According to ML-r2SCAN, La3Ni3Nb2Al (Amm2) has a bulk modulus of 83 GPa.
According to ML-r²SCAN with hybrid band edges, Al0.6Y0.4O0.91N0.39/GaAs (remark: a learned potential made the glass; this method failed a lab check) has a conduction band discontinuity (Al0.6Y0.4O0.91N0.39 minus GaAs) of 1.67 eV.